ML-r2SCAN+rVV10 with HSE06 band edges gives the yttrium orthosilicate (−111)–osmium(0001) interface an electron barrier of 3.27 eV.
ML-r2SCAN, quasi-harmonic to first order gives MgBe<sub>3</sub>TiLa<sub>3</sub>Sb<sub>3</sub>O<sub>18</sub> [P-6c2] a mean linear thermal expansion at 300 K by r2SCAN of 5.6 10⁻⁶/K.
ML-r²SCAN gives Sr<sub>2</sub>CuAg [Pmc2<sub>1</sub>] a plasma frequency of 3.63 eV.
ML-r2SCAN+U predicts that Ca7NiO8 [P4/nmm] has a shear modulus of 85 GPa.
ML-HSE06 + SOC gives the interface of Ga<sub>0.5625</sub>In<sub>0.4375</sub>As with aluminum phosphide, strained to In<sub>0.125</sub>Ga<sub>0.875</sub>P (001) (remark: this method failed a lab check) a hole barrier from the first layer into the second of 1.41 eV.
ML-r2SCAN with HSE06 band edges gives VPd3 on Si(001), with segregated H (remark: this method failed a lab check) an electron barrier of 0.63 eV.
ML-r²SCAN gives LiKP(0001) surface [P6<sub>3</sub>/mmc] an ionization energy of 1.34 eV.
ML-r²SCAN gives Au<sub>3</sub>TaTe<sub>4</sub>(100) surface [P-43m] a surface energy of 0.34 J/m².
ML-HSE06 + SOC predicts that the interface of Ga<sub>0.125</sub>Al<sub>0.875</sub>As with GaP<sub>0.5</sub>As<sub>0.5</sub>, strained to GaAs (110) (remark: this method failed a lab check) has an electron barrier from the first layer into the second of 0.02 eV.
ML-r²SCAN gives SrZn<sub>2</sub>S<sub>3</sub> [Cc] a mean lattice thermal conductivity with one isotope of each element at 300 K by the Boltzmann equation in r2SCAN of 1.55 W/(m K).
ML-r²SCAN gives MgLaRu<sub>4</sub>Sn<sub>2</sub> [P3m1] a shear modulus of 48.1 GPa.
ML-DD-RSH-CAM predicts that Zr<sub>La</sub> in LaY<sub>7</sub>O<sub>12</sub> [C2/c] (remark: further charges may be stable) has a transition level above valence band (0/-1) of 6.54 eV.
ML-r²SCAN gives the (11-20) surface of Ga2S3 [R3m] (from the bulk band edges) an ionization energy of 6.27 eV.
ML-DD-RSH-CAM gives Sn<sub>Si</sub> in Pb<sub>2</sub>Ga<sub>4</sub>SiO<sub>10</sub> [Fdd2] (remark: further charges may be stable) a transition level above valence band (0/-1) of 5.11 eV.
ML-r2SCAN+rVV10 gives Y<sub>3</sub>NTe<sub>3</sub> [P2<sub>1</sub>/c] an electron effective mass of 1.22 electron masses.
ML-r2SCAN with HSE06's shift gives amorphous SiAlNbON (25.1 at.% Si, 7.4 at.% Al, 2.8 at.% Nb, 56.9 at.% O and 7.8 at.% N) (remark: a learned potential made the glass; this method failed a lab check) a predicted Tauc gap of 4.41 eV.